Task: estimate the ML-r2SCAN+rVV10 with HSE06 band edges result for the R-3m NaYS2(0001)/R-3m NaHoS2(0001) interface, fit 3 (remark: 4f levels left out).
Answer: valence band discontinuity ΔE_v (positive if higher in NaYS2) -0.1 eV

Task: estimate the ML-r2SCAN meta-GGA result for MgB2 on SiGe(110).
Answer: interfacial energy 0.9 J/m^2

Task: estimate the ML-r2SCAN+rVV10 result for CsDyS2 (P63/mmc) (at 300 K).
Answer: κ_lat without phonon-isotope scattering 4 W/m·K

Task: estimate the ML-r2SCAN+rVV10 result for a (001)-oriented surface of KSrY3Si3 (potassium strontium yttrium silicide) (P4/nmm, tetragonal).
Answer: work function Φ 1.9 eV

Q: What does ML-r2SCAN+rVV10 give for the (010) surface of C11H10Cl2CuIN2Se2 (P-1) (from the bulk band edges)?
A: The E_vac − E_VBM is 4.5 eV.

Task: estimate the ML-r2SCAN+rVV10 result for P4/mmm TiAl(101)/Pnma Cr3C(010) (remark: this method failed a lab check).
Answer: ideal work of separation (W_sep) 5.2 J/m^2

Task: estimate the ML-r2SCAN+rVV10 with HSE06 band edges result for monolayer BiOI contacted by NiSi2(110) (remark: this method failed a lab check).
Answer: E_c − E_F at the interface -0.2 eV

Task: estimate the ML-r2SCAN meta-GGA result for CsY6Te8 (cesium yttrium telluride) (P-3, trigonal).
Answer: shear modulus μ 22 GPa

Task: estimate the ML-r2SCAN with hybrid band edges result for amorphous Al0.9Si0.1O1.55 on monolayer MoS2 (remark: a learned potential made the glass; this method failed a lab check).
Answer: electron tunneling barrier 2.3 eV

Task: estimate the ML-r2SCAN+rVV10 result for monolayer antimonene on TiSe2.
Answer: unrelaxed work of adhesion 0.3 J/m^2

Q: What does ML-r2SCAN+rVV10 give for CaP2S4 (101) (P-1, triclinic)?
A: The E_vac − E_VBM is 5.9 eV.

Task: estimate the ML-r2SCAN+rVV10 result for the V2O5 bilayer (remark: this method failed a lab check).
Answer: work of adhesion (W_ad) 0.43 J/m^2

Q: What does ML-r2SCAN meta-GGA give for a (110)-oriented surface of IrWO4 (iridium tungsten oxide) (P213, cubic) (from the bulk band edges)?
A: The E_vac − E_VBM is 6.2 eV.

Q: What does ML-r2SCAN+rVV10 give for a (010)-oriented surface of Ba3Sb4 (barium antimonide) (Fdd2, orthorhombic)?
A: The E_vac − E_VBM is 3.3 eV.

Task: estimate the ML-r2SCAN meta-GGA result for a (10-11)-oriented surface of Pt3Sn intermetallic (P312, trigonal).
Answer: surface energy per unit area 1.4 J/m^2

Task: estimate the ML-HSE06 on a learned potential's paths result for migration of the Li interstitial in NaLiCdF4 (sodium lithium cadmium fluoride) (P21/c, monoclinic) (ion charge: 1, path: the easiest).
Answer: E_mig 0.2 eV

Q: What does ML-r2SCAN meta-GGA give for La3InN (Pm-3m)?
A: The unscreened plasma frequency is 3.1 eV.

Q: What does ML-r2SCAN+rVV10 give for amorphous Ta66In26Ba8 oxide (remark: a learned potential made the glass)?
A: The formation energy per atom (E_form) is -2.8 eV per atom.

Task: estimate the ML-r2SCAN with HSE06's shift result for non-crystalline Ga2O3-Bi2O3-GeO2-SiO2 (27.7 mol% GeO2, 18.5 mol% SiO2 and 15.4 mol% Bi2O3, balance Ga2O3) (remark: a learned potential made the glass; this method failed a lab check).
Answer: predicted optical band gap (Tauc) 4.2 eV

Task: estimate the ML-r2SCAN meta-GGA result for Ir2Si on top of CdSe(10-10).
Answer: interfacial energy 1.2 J/m^2

Task: estimate the ML-r2SCAN+rVV10 result for a W(110) coating on RuB2(110) (remark: this method failed a lab check).
Answer: separation work 5.1 J/m^2

Task: estimate the ML-r2SCAN meta-GGA result for Li2ZnSiSe2S2 (210) (C2, monoclinic).
Answer: surface energy per unit area 0.5 J/m^2

Q: What does ML-r2SCAN, quasi-harmonic to first order give for SrMnFeC2 (strontium manganese iron carbide) (I-4m2, tetragonal)?
A: The mean linear thermal expansion coefficient at 300 K from r2SCAN is 9 ppm/°C.

Task: estimate the ML-r2SCAN meta-GGA result for Fe9Ni2Ga (P-3m1).
Answer: bulk modulus K 175 GPa